# Estimates from a network trained on simulations for materials that may not exist (not calculations)

With ML-r2SCAN+rVV10, we obtain for RbO(011) deposited on Cu(100), lattice match 2 (remark: this method failed a lab check) an ideal work of separation (W_sep) of 0.5 J m-2.